{"compound": "glassy 84La₂O₃-16B₂O₃ (mol%)", "method": "ML-r2SCAN with HSE06's shift", "remark": "a learned potential made the glass; this method failed a lab check", "estimated Tauc gap [eV]": 5.08}
{"compound": "glassy Ge₁₁Sb₆Te₈₃", "method": "ML-r2SCAN with HSE06's shift", "remark": "a learned potential made the glass; this method failed a lab check", "estimated Tauc gap [eV]": 0.54}
{"compound": "glassy 63BaO-37GeO₂ (mol%)", "method": "ML-r2SCAN with HSE06's shift", "remark": "a learned potential made the glass; this method failed a lab check", "estimated Tauc gap [eV]": 4.55}
{"compound": "glassy Ge₀.₆₆Sr₀.₂Si₀.₁₄O₁.₂₆₅N₀.₃₅₇", "method": "ML-r2SCAN with HSE06's shift", "remark": "a learned potential made the glass; this method failed a lab check", "estimated Tauc gap [eV]": 4.01}
{"compound": "glassy 36.4Ga₂O₃-51.4SiO₂-6.4Ta₂O₅-5.7SnO₂ (mol%)", "method": "ML-r2SCAN with HSE06's shift", "remark": "a learned potential made the glass; this method failed a lab check", "estimated Tauc gap [eV]": 4.54}
{"compound": "amorphous Y57Ta43 oxide", "method": "ML-r2SCAN with HSE06's shift", "remark": "a learned potential made the glass; this method failed a lab check", "estimated Tauc gap [eV]": 5.03}
{"compound": "amorphous C61Hf39 oxynitride with 35% N", "method": "ML-r2SCAN with HSE06's shift", "remark": "a learned potential made the glass; this method failed a lab check", "estimated Tauc gap [eV]": 3.79}
{"compound": "amorphous Si58Al30B12 oxynitride with 72% N", "method": "ML-r2SCAN with HSE06's shift", "remark": "a learned potential made the glass; this method failed a lab check", "estimated Tauc gap [eV]": 4.73}
{"compound": "glassy 55.8Al₂O₃-26.7ZrO₂-10.8Y₂O₃-6.7SiO₂ (mol%)", "method": "ML-r2SCAN with HSE06's shift", "remark": "a learned potential made the glass; this method failed a lab check", "estimated Tauc gap [eV]": 5.67}
{"compound": "glassy 43.1TiO₂-19.8Al₂O₃-37.1HfO₂ (mol%)", "method": "ML-r2SCAN with HSE06's shift", "remark": "a learned potential made the glass; this method failed a lab check", "estimated Tauc gap [eV]": 4.27}
{"compound": "glassy As₉Te₄₀Se₅₁", "method": "ML-r2SCAN with HSE06's shift", "remark": "a learned potential made the glass; this method failed a lab check", "estimated Tauc gap [eV]": 0.84}
{"compound": "amorphous Si77B23 oxynitride with 38% N", "method": "ML-r2SCAN with HSE06's shift", "remark": "a learned potential made the glass; this method failed a lab check", "estimated Tauc gap [eV]": 5.31}
{"compound": "glassy 39.9B₂O₃-30.8ZrO₂-29.4SiO₂ (mol%)", "method": "ML-r2SCAN with HSE06's shift", "remark": "a learned potential made the glass; this method failed a lab check", "estimated Tauc gap [eV]": 5.91}
{"compound": "glassy 50SnO₂-31SiO₂-10WO₃-9ZnO (mol%)", "method": "ML-r2SCAN with HSE06's shift", "remark": "a learned potential made the glass; this method failed a lab check", "estimated Tauc gap [eV]": 3.59}
{"compound": "glassy 56.2Nb₂O₅-43.8WO₃ (mol%)", "method": "ML-r2SCAN with HSE06's shift", "remark": "a learned potential made the glass; this method failed a lab check", "estimated Tauc gap [eV]": 4.02}
{"compound": "amorphous Zn81Mg17La2 oxide", "method": "ML-r2SCAN with HSE06's shift", "remark": "a learned potential made the glass; this method failed a lab check", "estimated Tauc gap [eV]": 2.43}
{"compound": "glassy 50.4Ta₂O₅-33.1WO₃-16.5SiO₂ (mol%)", "method": "ML-r2SCAN with HSE06's shift", "remark": "a learned potential made the glass; this method failed a lab check", "estimated Tauc gap [eV]": 4.30}
{"compound": "glassy 51SiO₂-29TiO₂-20CaO (mol%)", "method": "ML-r2SCAN with HSE06's shift", "remark": "a learned potential made the glass; this method failed a lab check", "estimated Tauc gap [eV]": 4.59}
{"compound": "amorphous Cr85Y15 oxide", "method": "ML-r2SCAN with HSE06's shift", "remark": "a learned potential made the glass; this method failed a lab check", "estimated Tauc gap [eV]": 3.79}
{"compound": "glassy 40.9La₂O₃-42.5TiO₂-16.5Nb₂O₅ (mol%)", "method": "ML-r2SCAN with HSE06's shift", "remark": "a learned potential made the glass; this method failed a lab check", "estimated Tauc gap [eV]": 4.58}
{"compound": "glassy Ge₂₈Ag₁₄Te₅₈", "method": "ML-r2SCAN with HSE06's shift", "remark": "a learned potential made the glass; this method failed a lab check", "estimated Tauc gap [eV]": 0.32}
{"compound": "glassy 77.3HfO₂-22.7Y₂O₃ (mol%)", "method": "ML-r2SCAN with HSE06's shift", "remark": "a learned potential made the glass; this method failed a lab check", "estimated Tauc gap [eV]": 5.49}
{"compound": "amorphous Sn65Hf25W10 oxide", "method": "ML-r2SCAN with HSE06's shift", "remark": "a learned potential made the glass; this method failed a lab check", "estimated Tauc gap [eV]": 3.40}
{"compound": "amorphous Ga27Se45Te28", "method": "ML-r2SCAN with HSE06's shift", "remark": "a learned potential made the glass; this method failed a lab check", "estimated Tauc gap [eV]": 0.95}